At the ML-r2SCAN meta-GGA level, Ga2 Mg1 Si2 (P3̄m1, #164) shows a total solar absorptance of an opaque surface of 46.8 %. At the ML-r2SCAN meta-GGA level, B5 Y2 (C2/c, #15) shows a total solar absorptance of an opaque surface of 53.0 %. According to ML-r2SCAN+rVV10, I1 La4 Pt2 (C2/m, #12) has a total solar absorptance of an opaque surface of 48.9 %. According to ML-r2SCAN meta-GGA, Al1 Cu7 Zn2 (Amm2, #38) has a total solar absorptance of an opaque surface of 19.0 %. According to ML-r2SCAN meta-GGA, B16 Fe1 Mn2 V4 (Pbam, #55) has a total solar absorptance of an opaque surface of 44.0 %. According to ML-r2SCAN meta-GGA, Ag1 Au3 Ge4 Sr2 (P4̄m2, #115) has a total solar absorptance of an opaque surface of 37.4 %. According to ML-r2SCAN meta-GGA, Au2 Cu9 Pd1 (C2/m, #12) has a total solar absorptance of an opaque surface of 24.5 %. According to ML-r2SCAN meta-GGA, Mg6 Rh2 Zn1 (C2/m, #12) has a total solar absorptance of an opaque surface of 34.0 %.